Predictions of a model fitted to DFT:

Crystal; Space group; Case; Functional; Remark; Result
1T-PtTe2 (0001)/hexagonal InGaO3 (10-10); -; -; ML-r2SCAN+rVV10 with HSE06 band edges; this method failed a lab check; E_c − E_F at the interface 0.9 eV
hexagonal Hf2SiC; #194; -; ML-DFT (r2SCAN); -; shear modulus μ 114 GPa
monoclinic Ga3BiO6; #15; carbon atom occupying a bismuth lattice site (CBi); ML-hybrid DFT (HSE06); further charges may be stable; (0/-) defect level above the top of the valence band 2.6 eV
triclinic AlHg2RbTe4; #2; (010) surface, from the bulk band edges; ML-DFT (r2SCAN); -; ionisation energy 4.8 eV
tetragonal Y2LaRbK2Te6; #85; (001) surface; ML-DFT (r2SCAN); -; ionisation energy 2.5 eV
tetragonal BiRaKO4; #107; -; ML-DFT (r2SCAN); without LO-TO splitting; highest optical phonon frequency at Γ 585 cm-1
tetragonal Sn2TiO6; #113; neutral oxygen vacancy (VO), O-rich; ML-DFT (r2SCAN); -; defect formation enthalpy ΔH_f 4.3 eV
amorphous SiO2/HfO2 stack with an oxide layer whose cations are 75% tungsten and 25% yttrium; -; -; ML-DFT (r2SCAN); "a learned potential made the glass; this method failed a lab check; the HfO2 is largely crystalline"; ΔV_th -0.22 V
triclinic Fe3Mn3Na4Sb2O16; #1; -; ML-r2SCAN+U; -; formation energy per atom -1.9 eV/atom
orthorhombic CrTi21Mg3N17; #71; neutral nitrogen vacancy (VN), N-rich; ML-DFT (r2SCAN); -; defect formation enthalpy ΔH_f 3.2 eV
ML MoTe2 contacted by NbSe2; -; -; ML-r2SCAN+rVV10; -; unrelaxed work of separation W_sep 0.3 J/m2
Cu5O2(PO4)2; P-1; -; ML-r2SCAN+U; without LO-TO splitting; highest optical phonon frequency at Γ 1100 cm-1